## KCu3S2 (Ibam)
ML-r2SCAN + SOC results
valence-band spin-splitting coefficient α: 0.0000 eV Å

## Rb3Rh2IrSe6 (C2/m)
ML-r2SCAN + SOC results
valence-band spin-splitting coefficient α: 0.0000 eV Å

## Rb2NaGaI4 (P2/m)
ML-r2SCAN + SOC results
valence-band spin-splitting coefficient α: 0.0000 eV Å

## BaGa2O4 (P1)
ML-r2SCAN + SOC results
valence-band spin-splitting coefficient α: 0.0956 eV Å

## Ag2Ga2Te3Se (C2)
ML-r2SCAN + SOC results
valence-band spin-splitting coefficient α: 0.5866 eV Å

## TiSnSi2Se6 (P-31c)
ML-r2SCAN + SOC results
valence-band spin-splitting coefficient α: 0.0000 eV Å

## Ba2GeSnSe5 (Cmc2_1)
ML-r2SCAN + SOC results
valence-band spin-splitting coefficient α: 0.1891 eV Å

## Tl4TeBr2 (I-42d)
ML-r2SCAN + SOC results
valence-band spin-splitting coefficient α: 0.1843 eV Å

## AlGaSe3 (P6_1)
ML-r2SCAN + SOC results
valence-band spin-splitting coefficient α: 0.1245 eV Å

## SrCa3H8 (R-3m)
ML-r2SCAN + SOC results
valence-band spin-splitting coefficient α: 0.0000 eV Å

## VRhO4 (P1)
ML-r2SCAN + SOC results
valence-band spin-splitting coefficient α: 0.1107 eV Å

## Ac2Cl4 (Pbca)
ML-r2SCAN + SOC results
valence-band spin-splitting coefficient α: 0.0000 eV Å